Estimated by a model fitted to DFT

surrogate r²SCAN+rVV10 gives P-3m1 SrZn2As2(10-11) on R-3m Cs2O(10-14) a work of interfacial separation of 0.82 J/m2.

surrogate r²SCAN+rVV10 gives cubic ScPtSb (110) on tetragonal NaMgAs (001) a work of interfacial separation of 0.68 J/m2.

surrogate r²SCAN+rVV10 predicts that cubic DyH2 (110) on cubic HfRu (110) has a work of interfacial separation of 2.24 J/m2.

surrogate r²SCAN+rVV10 gives trigonal Co2AlSi2 (0001) on α-Mg3Sb2 (0001) (remark: this method failed a lab check: work of separation) a work of interfacial separation of 1.3 J/m2.

surrogate r²SCAN+rVV10 predicts that P-4m2 AlGaAs2(001) [zincblende (100)] on Cmcm Sr3Sn2O7(100) has a work of interfacial separation of 1.08 J/m2.

surrogate r²SCAN+rVV10 gives orthorhombic Sr2PdO3 (001) on rhombohedral NaYS2 (0001) a work of interfacial separation of 0.76 J/m2.

surrogate r²SCAN+rVV10 predicts that L12 NbIr3 (110) on rhombohedral MgAl2Se4 (0001) (remark: this method failed a lab check: work of separation) has a work of interfacial separation of 1.42 J/m2.

surrogate r²SCAN+rVV10 gives cubic Yb (100) on cubic SrTiO3 (100) (remark: this method failed a lab check: work of separation) a work of interfacial separation of 2.69 J/m2.